Machine-learning estimates, not calculations

β-Si3N4 (P63/m), Ti_i diffusion, neutral
functional: ML-estimated HSE06
migration barrier: 0.57 eV

rutile GeO2 (P42/mnm), W_i diffusion, neutral
functional: ML-r2SCAN
migration barrier: 1.88 eV

monoclinic ZrO2 (P21/c), Cd_i diffusion, +2 charge state
functional: surrogate r2SCAN
migration barrier: 2.38 eV

SiC (P63mc), As migration by the interstitial mechanism, 4H, charge -1
functional: ML-r2SCAN
migration barrier: 1.89 eV

rutile TiO2 (P42/mnm), Co_i diffusion, +2 charge state
functional: ML-predicted r2SCAN
migration barrier: 0.82 eV

wurtzite GaN (P63mc), diffusion of N-site Cl via N vacancies, +3 charge state
functional: ML-estimated r2SCAN
migration barrier: 3.86 eV

ZnS (F-43m), Al migration by the vacancy mechanism, zinc-blende, on Zn's site, paired with a vacancy of Zn, charge -1
functional: ML-r2SCAN
migration barrier: 1.62 eV

diamond-cubic Si (Fd-3m), Co_i diffusion, +3 charge state
functional: ML-predicted r2SCAN
migration barrier: 1.01 eV

α-quartz SiO2 (P3221), Pd_i diffusion, +2 charge state
functional: estimated r2SCAN
migration barrier: 0.4 eV

garnet Y3Al5O12 (Ia-3d), Co_i diffusion, +2 charge state
functional: surrogate HSE06
migration barrier: 0.71 eV

rock-salt MgO (Fm-3m), diffusion of O-site Se via O vacancies, +2 charge state
functional: surrogate r2SCAN
migration barrier: 2.91 eV

corundum Al2O3 (R-3c), C_i diffusion, neutral
functional: ML-estimated r2SCAN
migration barrier: 2.94 eV